Estimates, from a fitted model

For each compound: ML-estimated elastic constant c11 [GPa]; ML-estimated Young's modulus [GPa]; ML-estimated highest phonon frequency [meV]
Nb2.75Mo0.25Sn0.9 = 270 176 30.7
ZrC0.8648N0.0752 = 460 399 73.7
CdH2 (space group Fm-3m, no. 225) = 54 39.9 163
Mn3Nb6Ge9WO30 = 170 128 112
Hf0.9Sc0.1S1.9091 = 140 66 43.4
Gd4Zn3S9 = 100 79 45.1
CaBrCl = 49 27.6 31.1
KRb2InBr6 (space group Fm-3m) = 28 17.2 26.3